Estimates, from a fitted model

# ML-estimated band gap [electron-volts]; ML-estimated formation enthalpy [eV/atom]
MgSi0.1C0.9O3 7.05 -2.38
AsSbCo 0.33 -0.26
EuKSiTe4 1.21 -0.98
Ce0.1La1.9NCl3 4.02 -2.54
TbCa2SbO6 (Fm-3m, No. 225) 4.05 -3.03
InEu3LiS5 1.81 -1.92
CaINO2 (Pnma, No. 62) 3.52 -1.31
CuSi4H4O6 3.95 -1.78
Au2BaK2S4 (P-1, No. 2) 2.12 -1.06
CsTe2O4.5Se1.5 2.81 -1.15
Ca0.4Zn0.6SnV2O8 2.56 -2.30
Mg2BN2Br 4.56 -1.29
InK3S3 3.10 -1.29
Br0.7I3.3Pd 0.90 -0.21
Cd0.1Hg0.9Te 0.15 -0.20
Sc2Ba2O5 4.58 -3.52
Cs0.52K1.48TeI6 1.45 -0.81
Na3Ba2SiCr3S10 1.74 -1.38
Cs3P 1.05 -0.39
AsMgO 1.95 -1.77
Ag4MgSi2Se6 (C2, No. 5) 2.02 -0.51
Ba2As1.4Sb0.6Se5 1.33 -1.14
Ge16H22I6Te2O2Sr (P-1, No. 2) 1.92 -0.23
CaSbO2Cl0.8Br0.2 3.62 -2.27
ZnCdC3.94In0.06S4N4 3.77 0.06
Cs2OsF6 2.00 -2.51
Ag2GdNO5 (P21, No. 4) 2.89 -1.26
MnW0.4Ir0.6O4 1.03 -1.69
BaTi0.34Zr0.66O3 3.49 -3.59
CsIn0.1Al0.9S2 4.09 -1.56
Ag2Zn0.1Hg0.9S2 1.49 -0.19
Hf0.8Zr0.2O2 5.35 -3.87